ML-r2SCAN meta-GGA gives C9H20N2O4 (P21) (at 300 K) a lattice thermal conductivity κ_pure of isotopically pure material of 1.44 W/(m K).
ML-r2SCAN meta-GGA gives the (103) YMn2P2 surface (P4/nmm, #129) a surface energy of 1.02 J/m2.
ML-r2SCAN meta-GGA predicts that Ba2La2O5 (Pnma) has an electronic contribution to the dielectric constant of 3.87.
ML-r2SCAN meta-GGA predicts that Zr in Ru at 600 K has a grain boundary segregation free energy of -0.64 eV.
ML-r2SCAN meta-GGA predicts that the (10-10) CuSn3CS4Br3 surface (P6_3, #173) has an E_vac − E_VBM of 5.80 eV.
ML-r2SCAN with HSE06 band edges gives F on the S site in Ce4Si3S12 (R3c, #161) (remark: further charges may be stable) a charge-state transition level (+/0) referenced to the VBM of 2.15 eV.
ML-r2SCAN+rVV10 with HSE06 band edges predicts that the TiN(100)/SnSe2 monolayer contact (remark: this method failed a lab check) has an electron Schottky barrier of 0.01 eV.
ML-r2SCAN meta-GGA gives the (310) V3Zn surface (Pm-3n, #223) a work function φ of 4.07 eV.